Estimates for ideal, clean interfaces

Compound; Method; Remark; Work of separation [J/m²]
CdAs₂(100) (I4₁22) with an ErAs(100) (Fm3̄m) overlayer; ML-predicted r2SCAN+rVV10; this method failed a lab check: work of separation; 0.79
I41/amd Sn(110) on C2/m BaBiO3(10-1); ML-predicted r2SCAN+rVV10; this method failed a lab check: work of separation; 1.8
TmMg(110) (Pm3̄m) with an YB₂(101̄0) (P6/mmm) overlayer; ML-predicted r2SCAN+rVV10; -; 3.73
Cs₂O(0001) (R3̄m) with a Ti₅Si₃(0001) (P6₃/mcm) overlayer; ML-predicted r2SCAN+rVV10; this method failed a lab check: work of separation; 1.59
KSmS₂(0001) (R3̄m) with a Mg₃Nb₆O₁₁(101̄0) (P3̄m1) overlayer; ML-predicted r2SCAN+rVV10; -; 0.51
Ba₂HfS₄(110) (I4/mmm) with a NdMg₂(110) (Fd3̄m) overlayer; ML-predicted r2SCAN+rVV10; this method failed a lab check: work of separation; 1.25
K₃OI(110) (Pm3̄m) with an YB₄(001) (P4/mbm) overlayer; ML-predicted r2SCAN+rVV10; this method failed a lab check: work of separation; 0.61
Ta₅N₆(0001) (P6₃/mcm) with a CoPt(001) (P4/mmm) overlayer; ML-predicted r2SCAN+rVV10; -; 2.95
K(110) on Si2N2O(010) (sinoite structure); ML-predicted r2SCAN+rVV10; this method failed its lab check; 1.21
GaN(112̄0) (P6₃mc) with a FeNi(101) (P4/mmm) overlayer; ML-predicted r2SCAN+rVV10; this method failed a lab check: work of separation; 2.41
P63/m Nb3Se4(10-10) on Cmcm BaPd(010); ML-predicted r2SCAN+rVV10; -; 1.02
Pt3Sn(111) on Mo2C(110) (ζ-Fe2N structure); ML-predicted r2SCAN+rVV10; this method has passed no lab check, and failed one on pairs that react; 3.75
ZnAl₂Se₄(001) (I4̄) with a La₂O₂Te(102) (I4/mmm) overlayer; ML-predicted r2SCAN+rVV10; -; 1.19
Sr₃SnO(100) (Pm3̄m) with an Ir₃Si(001) (I4/mcm) overlayer; ML-predicted r2SCAN+rVV10; -; 2.88
V₂GaC(0001) (P6₃/mmc) with a NbSe₃(001) (P2₁/m) overlayer; ML-predicted r2SCAN+rVV10; -; 3.27
Pd(100) (Fm3̄m) with a Pt₅Se₄(001) (P2₁/c) overlayer; ML-predicted r2SCAN+rVV10; -; 2.32
Al₂O₃(011̄2) (R3̄c) with a TlBiTe₂(0001) (R3̄m) overlayer; ML-predicted r2SCAN+rVV10; -; 0.4
RbHoS₂(112̄0) (R3̄m) with a NaYS₂(101̄1) (R3̄m) overlayer; ML-predicted r2SCAN+rVV10; -; 0.7
SrZrO₃(010) (Pnma) with a TiN(100) (Fm3̄m) overlayer; ML-predicted r2SCAN+rVV10; this method failed a lab check: work of separation; 2.19
Na₄OI₂(001) (I4/mmm) with a Li₃Sb(100) (Fm3̄m) overlayer; ML-predicted r2SCAN+rVV10; -; 0.47
Sr₂SnS₄(100) (Ama2) with a SrZrN₂(101̄4) (R3̄m) overlayer; ML-predicted r2SCAN+rVV10; -; 0.7
PdAs₂(110) (Pa3̄) with a Fe₃O₄(100) (Fd3̄m) overlayer; ML-predicted r2SCAN+rVV10; -; 1.11
I4/mmm VNi3(101) on P63mc ZnO(10-10); ML-predicted r2SCAN+rVV10; this method failed a lab check: work of separation; 3.07
Zr₅Si₃(101̄0) (P6₃/mcm) with a Ru(101̄1) (P6₃/mmc) overlayer; ML-predicted r2SCAN+rVV10; -; 5.22
P6/mmm LaCu2(10-11) on R-3m GaGeTe(0001); ML-predicted r2SCAN+rVV10; this method failed a lab check: work of separation; 0.73
Cu(111) (Fm3̄m) with a Co(101̄1) (P6₃/mmc) overlayer; ML-predicted r2SCAN+rVV10; -; 3.87
Al(100) (Fm3̄m) with a LuS(100) (Fm3̄m) overlayer; ML-predicted r2SCAN+rVV10; -; 1.43
CdTe(100) (F4̄3m) with a ScB₂(0001) (P6/mmm) overlayer; ML-predicted r2SCAN+rVV10; this method failed a lab check: work of separation; 1.99
F-43m GaSb(110) on P-3m1 ZrS2(0001); ML-predicted r2SCAN+rVV10; -; 0.21
CsCl(110) (Pm3̄m) with a LiF(100) (Fm3̄m) overlayer; ML-predicted r2SCAN+rVV10; -; 0.27
SrTiO₃(100) (Pm3̄m) with a CuAlO₂(112̄0) (R3̄m) overlayer; ML-predicted r2SCAN+rVV10; -; 1.61
GaN(112̄0) (P6₃mc) with a LaCuO₃(011̄2) (R3̄c) overlayer; ML-predicted r2SCAN+rVV10; this method failed a lab check: work of separation; 2.9